According to ML-DFT (r2SCAN), a single Zn ↔ Ru site swap in Zn₂Ru [Fddd] (charge: 0) has a defect formation energy E_form of a closely spaced antisite pair of 0.6 eV.